ML-r2SCAN predicts that YNa9 (C2/m) has a formation energy of 0.0 eV per atom.
ML-r2SCAN predicts that the (001) surface plane of Al48ZrGe11O96 (C2/m) (from the bulk band edges) has an ionization energy of 7.7 eV.
ML-r2SCAN gives the (221) surface plane of Ta5PtCu2 (P-4m2) a surface energy of 2.6 J/m².
ML-r2SCAN gives YGa (Amm2) (remark: without LO-TO splitting) a highest zone-center phonon of 203 cm⁻¹.